Estimated by a model fitted to DFT

Formula  Theory  Remark  Work of separation [J/m²]
BaTe(100) with a MnGa(001) overlayer  estimated r2SCAN+rVV10  this method failed a lab check: work of separation  0.9
R-3m Sr3V2O8(01-12) on R3m KBrO3(11-20)  estimated r2SCAN+rVV10  -  0.6
R-3c AlF3(10-14) on Fm-3m AgBr(110)  estimated r2SCAN+rVV10  -  0.5
BaPd(111) with a TiSi2(111) (Fddd) overlayer  estimated r2SCAN+rVV10  -  2
BiF3(010) with a Ni3Se2(10-11) overlayer  estimated r2SCAN+rVV10  this method failed a lab check: work of separation  0.5
Pa-3 PdAs2(111) on Fm-3m Au(111)  estimated r2SCAN+rVV10  -  1.9
PtSn(10-10) with a ThGe(100) overlayer  estimated r2SCAN+rVV10  -  1.8
SrF2(111) with a CsCuO(100) overlayer  estimated r2SCAN+rVV10  -  0.4
VTc(110) with a Zr3AlN(001) overlayer  estimated r2SCAN+rVV10  -  4.1
NaTaO3(001) covered by CuAu(101)  estimated r2SCAN+rVV10  this method failed a lab check: a work of adhesion's change between two substrates  0.7
ScAl3(111) with a monoclinic MoO2(10-1) overlayer  estimated r2SCAN+rVV10  -  2.8
HoMg(100) with a HfIr3(100) overlayer  estimated r2SCAN+rVV10  -  4.8